Within ML-r²SCAN, Bi in Ag at 700 K is found to have a free energy of segregation to grain boundaries of -0.32 eV.
TlZr$_2$Se (C2/c) was studied in ML-r²SCAN, where its shear modulus equals 40.2 GPa.